Estimates for ideal, clean interfaces

R-3m Sr3P2O8(0001)/Immm CsS(010) interface
functional: ML-r2SCAN+rVV10
work of separation: 0.27 J m⁻²

P21/c La2SiO5(100)/Fm-3m Cs2SnCl6(100) interface
functional: ML-r2SCAN+rVV10
work of separation: 0.34 J m⁻²

I41/a SrWO4(001)/R-3m LiCoO2(10-14) interface
functional: ML-r2SCAN+rVV10
work of separation: 0.94 J m⁻²

C2/m CoGe(001) on Pm-3m CsPbCl3(100)
functional: ML-r2SCAN+rVV10
remark: this method failed a lab check: work of separation
work of separation: 1.33 J m⁻²

Fd-3m YPt2(110) on P4/nmm HfSiS(001)
functional: ML-r2SCAN+rVV10
work of separation: 1.2 J m⁻²

Pm-3m SrTl(111) on Pm-3m YPd3(100)
functional: ML-r2SCAN+rVV10
work of separation: 2.55 J m⁻²

I4/mcm Mo5Ge3(110) on P6222 NbGe2(0001)
functional: ML-r2SCAN+rVV10
work of separation: 3.61 J m⁻²

Ti(0001)/SiC(11−20) (4H structure) interface
functional: ML-r2SCAN+rVV10
remark: this method failed its lab check
work of separation: 4.44 J m⁻²

Na(110)/LaGaO3(120) (orthorhombic perovskite type) interface
functional: ML-r2SCAN+rVV10
remark: this method failed a lab check: a work of adhesion's change between two substrates
work of separation: 0.92 J m⁻²

P4/mmm CoPt(100)/P6/mmm ZrB2(11-20) interface
functional: ML-r2SCAN+rVV10
work of separation: 4.88 J m⁻²

P4/nmm CuMnAs(001)/R-3m Y2C(10-14) interface
functional: ML-r2SCAN+rVV10
work of separation: 2.62 J m⁻²

Pm-3m TiIr3(100)/Pbcn FeAl3Si2(001) interface
functional: ML-r2SCAN+rVV10
work of separation: 5.55 J m⁻²

Cmcm CrB(111)/P63/mmc TaS2(0001) interface
functional: ML-r2SCAN+rVV10
work of separation: 1.19 J m⁻²

Fm-3m BaS(100)/P42/mnm CoF2(100) interface
functional: ML-r2SCAN+rVV10
work of separation: 0.86 J m⁻²

Tl(0001)/ZnGa2O4(001) (spinel type) interface
functional: ML-r2SCAN+rVV10
remark: this method failed a lab check: a work of adhesion's change between two substrates
work of separation: 0.85 J m⁻²

P-6m2 TaN(11-20)/P63/mmc Tc(0001) interface
functional: ML-r2SCAN+rVV10
work of separation: 4.44 J m⁻²

Pm-3m VRh3(100)/P3112 V6C5(0001) interface
functional: ML-r2SCAN+rVV10
work of separation: 5.86 J m⁻²

P63/mmc WB2(0001) on C2/m Ni3Sn4(100)
functional: ML-r2SCAN+rVV10
work of separation: 3.77 J m⁻²

Hf(0001)/HfO2(001) (baddeleyite structure) interface
functional: ML-r2SCAN+rVV10
remark: this method failed a lab check: a work of adhesion's change between two substrates
work of separation: 2.63 J m⁻²

I-4 Ni3P(110) on Fm-3m SnF3(100)
functional: ML-r2SCAN+rVV10
remark: this method failed a lab check: work of separation
work of separation: 0.51 J m⁻²

Fm-3m Cu(111)/P63/mcm Y5Si3(10-10) interface
functional: ML-r2SCAN+rVV10
work of separation: 2.91 J m⁻²

Pm-3m TiRu(111) on Pm-3m Fe4N(110)
functional: ML-r2SCAN+rVV10
work of separation: 4.58 J m⁻²

P4/nmm ZrS(001)/Cmcm CaTi2O4(001) interface
functional: ML-r2SCAN+rVV10
work of separation: 1.03 J m⁻²

Fm-3m ThGe(100) on Fm-3m Al(100)
functional: ML-r2SCAN+rVV10
work of separation: 1.72 J m⁻²